## As2O8SrTi in C2/c
ML-r²SCAN results
effective mass of a hole (m*h): 4.2 mₑ

## intermetallic ZrNi7 in P4/mmm
ML-r²SCAN results
elastic shear modulus: 82 GPa

## Pd6Sn2Ge in P-62m, (11-21) surface
ML-RPBE results
adsorption energy of atomic oxygen at the GGA-RPBE level: 1.28 eV

## Zr3SiO8 in Immm, O vacancy, in the growth that favours it most
ML-r²SCAN with HSE06 band edges results
remark: further charges may be stable
formation energy for EF in the middle of the band gap: -1.11 eV

## (121) BiCl4GaTe surface in I-4
ML-r²SCAN+rVV10 results
surface energy σ: 0.22 J m⁻²

## Pd in Fm-3m, dilute Si solute
ML-r²SCAN results
enthalpy of solution from the pure element: -1.83 eV

## Ga0.3125Al0.6875As/GaP0.9375As0.0625 heterojunction, coherently strained to (001)-oriented AlAs0.625Sb0.375
ML-HSE06 + SOC results
remark: this method failed a lab check
CBO (GaAs0.0625P0.9375 − Al0.6875Ga0.3125As): -0.34 eV

## gold iridium arsenide (AuIrAs2) in Cmcm, (001) surface
ML-r²SCAN results
workfunction: 4.91 eV

## Ga2AgYCl6 in Fm-3m
ML-r²SCAN+rVV10, without spin-orbit coupling, averaged at 300 K, over all directions results
average hole effective mass: 1.50 mₑ

## CuGeBaS in Pca21
ML-r²SCAN+rVV10 results
elastic shear modulus: 28.7 GPa

## melt-quenched amorphous Al0.74Mg0.26O0.95N0.28
an ML model of a learned potential results
volumetric mass density: 2.90 g/cm³

## (011) ZnSO4·H2O surface in C2/c, from the bulk band edges
ML-HSE06 results
VBM depth below vacuum: 9.11 eV

## zirconium boride (ZrB) in Cmcm
ML-r²SCAN, quasi-harmonic to first order results
r²SCAN orientation-averaged coefficient of linear thermal expansion at 300 K: 6.0 ppm/K

## NbRu(111) on top of HgCdO2(010)
ML-r²SCAN+rVV10 with HSE06 band edges results
remark: this method failed a lab check
Schottky barrier height for electrons: -0.05 eV

## magnesium zinc nitride (MgZn2N2) in P-3m1, Mg-site Li (LiMg)
ML-HSE06 results
remark: further charges may be stable
(−/0) CTL above the VBM: 0.00 eV

## P3Sb6Sc2Ti10Y in P4/m
ML-HSE06 results
estimated E_gap: 0.00 eV

## amorphous Si0.9Er0.1O1.95 on InGaAs2
ML-r²SCAN with hybrid band edges results
remark: a learned potential made the glass; this method failed a lab check; 4f levels left out
electron tunneling barrier: 4.44 eV

## As2Hf6Ho10Mg3S20 in P-3m1
ML-r²SCAN results
ħω_p: 2.92 eV

## La2SiO5(010)/CaSb2O6(11-20) junction
ML-r²SCAN+rVV10 results
remark: this method failed a lab check
work of separation: 1.44 J m⁻²

## intermetallic TaNb2Ni12Mo in Pca21
ML-r²SCAN results
elastic shear modulus: 95 GPa

## amorphous P0.8N0.2O2.5 on GaN
ML-r²SCAN with hybrid band edges results
remark: a learned potential made the glass; this method failed a lab check
electron tunneling barrier: 4.35 eV

## crystalline W3Ti on amorphous HfO2 with 2 O/nm² between them
ML-r²SCAN results
remark: a learned potential made the glass
rigid work of separation: 3.43 J m⁻²

## K/O-terminated diamond(001) Schottky junction
ML-r²SCAN with HSE06 band edges results
remark: this method failed a lab check
Schottky barrier height for electrons: 3.66 eV

## Ga0.25In0.75As/Mg0.3125Zn0.6875Te heterojunction, coherently strained to (001)-oriented InP
ML-HSE06 + SOC results
remark: this method failed a lab check
CBO (Zn0.6875Mg0.3125Te − In0.75Ga0.25As): 1.46 eV